Estimates, from a fitted model

For each compound: ML-estimated band gap [electron volts]; ML-estimated θ_D [kelvin]
MnP2PbO8 is 2.05, 390
TaGdTe4 is 0.30, 160
Rb3Yb2Ag4Br13 is 2.45, 120
Ca1.88Mg0.12Mn3O8 is 1.72, 560
RbYTe3O8 is 3.51, 240
GaGeLa3Lu2O10 is 4.46, 390
HgBiSe2Br is 1.54, 140
NaAsSnSe4 is 1.69, 160
Cu0.02Tl0.98PrTe2 is 0.93, 150
TlCr0.75In0.25As2S6 (P2_1, monoclinic) is 1.49, 200
Tm6ZnCu2GeS13 is 2.30, 290
Zn1.99Cd1.01P2 is 1.07, 290
Ba0.3Sr0.7PrCuSe3 (Pnma, orthorhombic) is 1.85, 230
In0.14Ga0.86As is 1.20, 320
NiAl2Se4 is 1.32, 230
TmBa2Cl7 is 6.96, 210
CaSr3Sb2O9 is 4.17, 450
CaLi2SnSe4 is 2.15, 220
CuCsI3 is 1.45, 110
Zr3Na2OH12 is 3.37, 450
Al2S0.64Te2.36 is 2.42, 210
Ba3Sn0.6Bi2.4Se8 is 0.74, 180
Fe2AlHO5 is 2.21, 620
EuNaRb2Cl6 is 3.05, 180